Calculated results with some random noise added

[approximate DFT-HSE06] w-AlN, carbon-germanium pair (C_N–Ge_Al): binding energy Eb (positive if bound) for neutral pair from neutral constituents = 5.43 eV
[approximate DFT-HSE06] 4H-SiC, magnesium-oxygen pair (Mg_Si–O_C): binding energy Eb (positive if bound) for (Mg_Si–O_C)⁺ from Mg_Si⁻ + O_C²⁺ = 2.53 eV
[approximate DFT-r2SCAN] Si (space group Fd-3m), diffusion of silicon-site boron via silicon vacancies, diamond-cubic, charge state 0, unpaired electrons: 1: migration barrier for 3D diffusion = 2.29 eV
[approximate DFT-HSE06] wurtzite GaN (space group P63mc), B on Ga's site next to a vacancy of Ga (remark: B_Ga–v_Ga can rearrange into a lower defect): binding energy Eb (positive if bound) for (B_Ga–Vac_Ga)⁺ from B_Ga⁰ + Vac_Ga⁺ = 0.24 eV
[approximate DFT-HSE06] sinoite (Si2N2O), boron-fluorine pair (B_Si–F_O) (remark: B_Si–F_O(-2) is lower with its parts further apart; the host may rearrange around B_Si–F_O(-2)): trap level Et − Ev (0/2-) = 6.19 eV
[approximate DFT-HSE06] zinc-blende InP (space group F-43m), carbon-cadmium pair (C_P–Cd_In) (remark: C_P–Cd_In can rearrange into a lower defect): binding energy Eb (positive if bound) for neutral pair from neutral constituents = 0.26 eV
[approximate DFT-r2SCAN] In2O3 (space group Ia-3), interstitial manganese diffusion, bixbyite, charge state +3, unpaired electrons: 4 (remark: r2SCAN's barrier changed by +0.40 eV from the smaller supercell to the larger, so it may not be converged in the cell's size): migration barrier for 3D diffusion = 1.07 eV
[approximate DFT-HSE06] Al2O3 (space group C2/m), interstitial zirconium diffusion, θ-phase, charge state +2: ΔEm ([0 0 1] direction) = 1.69 eV
[approximate DFT-HSE06] SiO2 (space group P3_221), interstitial helium diffusion, α-quartz, charge state 0: ΔEm ([0 0 1] direction) = 0.46 eV
[approximate DFT-HSE06] diamond-cubic Ge, indium-hydrogen pair (In_Ge–H_i): binding energy Eb (positive if bound) for neutral pair from neutral constituents = 1.04 eV
[approximate DFT-HSE06] cubic diamond (C), nitrogen-sulfur pair (N_C–S_C): binding energy Eb (positive if bound) for neutral pair from neutral constituents = 2.43 eV
[approximate DFT-HSE06] monoclinic HfO2, carbon-niobium pair (C_O–Nb_Hf): trap level Et − Ev (3+/2+) = 2.82 eV
[approximate DFT-r2SCAN] YOF (space group R-3m), As migration by the interstitial mechanism, rhombohedral, charge -1 (remark: The lowest form's or the saddle's largest moves, in the smaller cell and then in HSE06, add up to over 0.8 Å, so HSE06's value is less sure): migration barrier for 3D diffusion = 0.5 eV
[approximate DFT-HSE06] β-Ga2O3 (space group C2/m), hafnium-silicon pair (Hf_Ga–Si_Ga): binding energy Eb (positive if bound) for neutral pair from neutral constituents = 0.5 eV
[approximate DFT-HSE06] Cu2O (space group Pn-3m), chlorine-hydrogen pair (Cl_O–H_i): trap level Et − Ev (+/0) = 0.19 eV
[approximate DFT-HSE06] monoclinic ZrO2 (space group P2_1/c), gallium-vacancy pair (Ga_Zr–Vac_O): binding energy Eb (positive if bound) for (Ga_Zr–Vac_O)²⁻ from Ga_Zr⁻ + Vac_O⁻ = 1.26 eV
[approximate DFT-HSE06] cubic Y2O3, calcium-vacancy pair (Ca_Y–Vac_Y) (remark: Ca_Y–v_Y(-4) may not be converged): binding energy Eb (positive if bound) for (Ca_Y–Vac_Y)⁴⁻ from Ca_Y⁻ + Vac_Y³⁻ = -0.63 eV
[approximate DFT-r2SCAN] InGaZnO4 (space group P2/m), interstitial phosphorus diffusion, ordered crystalline, charge state +5 (remark: In r2SCAN a form with the displaced host atom further from the guest, or the host further rearranged, lies up to 0.3 eV below the lowest compact form): ΔEm ([0 1 0] direction) = 2.79 eV
[approximate DFT-HSE06] zinc-blende GaAs, tellurium-vacancy pair (Te_As–Vac_Ga): trap level Et − Ev (-/2-) = 0.78 eV
[approximate DFT-HSE06] ordered Hf0.5Zr0.5O2 (space group Pc), strontium-strontium pair (Sr_Hf–Sr_Hf), ordered alloy phase (remark: the host may rearrange around Sr_Hf–Sr_Hf(0)): trap level Et − Ev (0/2-) = 1.65 eV
[approximate DFT-HSE06] alpha-SnO, nitrogen-vacancy pair (N_O–Vac_Sn): trap level Et − Ev (-/3-) = 0.24 eV
[approximate DFT-HSE06] tetragonal rutile SnO2, vacancy-vacancy pair (Vac_O–Vac_O) (remark: v_O–v_O(+4) may not be converged): trap depth Ec − Et (4+/2+) = 1.59 eV
[approximate DFT-HSE06] cubic BAs (space group F-43m), arsenic-beryllium pair (As_B–Be_B): trap level Et − Ev (0/-) = 1.76 eV